According to ML-r2SCAN with HSE06 band edges, a substitutional nitrogen impurity at the selenium site in SnInCuSe₄ (space group I-4, no. 82) (remark: further charges may be stable) has a transition level ε(0/-1) measured from the VBM of 0.62 eV.
At the ML-r²SCAN level, the Al host with Zr solute at T = 850 K shows a GB segregation free energy of -0.42 eV.
According to ML-PBEsol + spin-orbit coupling, Ba6RhN2 (space group C2/m) has a resistivity ρ at 300 K of 77 μΩ cm.
At the ML-r2SCAN+U level, a cubic double perovskite MnSr₂TeO₆(111) slab (from the bulk band edges) shows an ionisation energy of 3.38 eV.
At the ML-r2SCAN with HSE06 band edges level, a substitutional phosphorus impurity at the nitrogen site in BiCa₃N (space group Pm-3m, no. 221) (in the growth that favours it most) (remark: further charges may be stable) shows a defect formation energy at mid-gap of 1.84 eV.
According to ML-LDA, the neutral nitrogen vacancy in InNb₂N (space group P6₃/mmc, no. 194) (N-rich) has a formation energy of 3.13 eV.
At the ML model of a dielectric-dependent hybrid + spin-orbit coupling level, KTaO3/Ba0.5Ca0.5Sn0.75Ti0.25O3 on KTaO3(001) (remark: this method failed a lab check) shows a conduction-band offset (second layer minus the first layer) of 1.07 eV.
At the ML-HSE06 + spin-orbit coupling level, the junction between In₀.₁₈₇₅Al₀.₈₁₂₅As₀.₈₁₂₅P₀.₁₈₇₅ and GaP₀.₁₈₇₅As₀.₈₁₂₅, pseudomorphic on InP(001) (remark: this method failed a lab check) shows a conduction-band offset (second layer minus the first layer) of -0.33 eV.
According to ML-r²SCAN, C5H12F5N2P (space group Cc) has a modulus of rigidity (G) of 5.6 GPa.
At the ML-r2SCAN with HSE06 band edges level, the oxygen vacancy in NbScO₄ (space group Pnc2, no. 30) (remark: further charges may be stable) shows a transition level ε(+1/0) measured from the VBM of 4.07 eV.
At the ML-r²SCAN level, Ca₄B₂S₆O₂₅ (space group P-3, no. 147) shows an effective hole mass of 18.5 mₑ.
According to ML-r2SCAN+rVV10, amorphous As30Hf28Se42 (remark: a learned potential made the glass) has a Young's modulus (Y) of 45.0 GPa.
At the ML-r²SCAN level, the cobalt–titanium anti-site defect pair in CoTi (space group Pm-3m, no. 221) (charge: 0) shows a close anti-site pair energy of 2.54 eV.
At the ML-r²SCAN level, Be₃Li₄O₅ (space group C2, no. 5) shows an effective mass of electrons of 0.68 mₑ.
According to ML-r²SCAN, AgRbF₄ (space group I4/mcm, no. 140) has an effective mass of electrons of 8.0 mₑ.
According to ML-r²SCAN, a RuMn₄(11-23) slab (space group R-3m, no. 166) has an E_surf of 1.95 J m⁻².